All values below are estimates from a machine-learned model of what the named method would give, not calculations or measurements. Some random noise has been added.

In the ML-r2SCAN meta-GGA description of CuPd(110) bonded to GeO₂(110) (rutile type) with 1.9 atoms of sulfur per square nanometre in between (remark: not checked against measurements), the work of separation (relaxed separated slabs minus the joined interface, per unit area, with the impurity on its preferred side) is about 0.7 J/m^2.
According to ML-r2SCAN meta-GGA, the segregation energy (negative when the best interface site is more stable than a site inside the semiconductor) for ZrSi₂ on Ge(111) with phosphorus on the Ge sublattice at the interface (remark: an idealized interface) equals about -1.5 eV.
For interstitial hafnium next to a silicon atom occupying a lanthanum lattice site in A-lanthanum(III) oxide, the binding energy (positive if they attract) (between neutral defects) at the ML-HSE06 hybrid DFT level of theory is about 1.6 eV.
For the binding energy (neutral pair from neutral constituents, > 0 is attractive) of niobium at the germanium position paired with niobium at the germanium position in α-quartz GeO2, ML-HSE06 hybrid DFT yields 0.4 eV.
Estimated impurity-modified work of separation for Li(110) deposited over 3.9e14 hydrogen atoms per square centimetre on Si₃N₄(0001) (α-silicon nitride type) (remark: this method failed its lab check) (ML-r2SCAN+rVV10): 1.9 J/m^2.
Here the dopant segregation energy for an extra tantalum atom between lattice sites in the interfacial region of Mo₂C/Si(110) (remark: an idealized interface) is given by ML-r2SCAN meta-GGA as -2.2 eV.
According to ML-r2SCAN meta-GGA, the dopant segregation energy (best interface site relative to the semiconductor interior, negative if the interface is preferred) for an interstitial carbon atom at the interface of Si(001) with an overlayer of PtGe (MnP type) (remark: an idealized interface) equals -2.75 eV.
Note on Yb₃Ge₅ (AlB2 type with ordered vacancies) on Si(111) with one phosphorus atom in place of a host Si atom at the interface (remark: an idealized interface): dopant segregation energy (best interface site relative to the semiconductor interior, negative if the interface is preferred) with ML-r2SCAN meta-GGA is -0.8 eV.
Here the E_bind (neutral defects, positive means attraction) for a lanthanum substitutional on gallium neighboring a vacancy on the gallium sublattice in InGaZnO4 (P2/m, ordered alloy) is given by ML-HSE06 hybrid DFT as 0.87 eV.
The total vacancy-dopant binding energy that ML-HSE06 hybrid DFT assigns to a complex of one vacancy and two As and one Bi on adjoining lattice sites in α-Ge (remark: all defects neutral) is about 4.61 eV.
Question: For an interface holding carbon at 1/4 monolayer coverage between Rh(111) and FeB-structured TiSi(110) (remark: not checked against measurements), what is the separation energy per unit area (after relaxation, impurity kept on the side that minimizes the energy) in ML-r2SCAN meta-GGA? Answer: 3.8 J/m^2.
